Learned estimates of DFT results for possibly hypothetical materials (not calculations).

Calculations on SnCaSr35Se30O7 (I4/m) with ML-r2SCAN+rVV10 yield an effective hole mass parallel to the ab plane of 4.9 mₑ.

Calculations on the rubidium potassium zinc antimonide Rb2K2ZnSb2 (R-3m) with ML-r2SCAN+rVV10 yield an effective hole mass parallel to the ab plane of 2.77 mₑ.

With ML-r2SCAN, we obtain for Sc(ClO4)3 (P63/m) an effective hole mass parallel to the ab plane of 29.4 mₑ.

Calculations on CsPaP2S8 (P4/mmm) with ML-r2SCAN yield an effective hole mass parallel to the ab plane of 2.26 mₑ.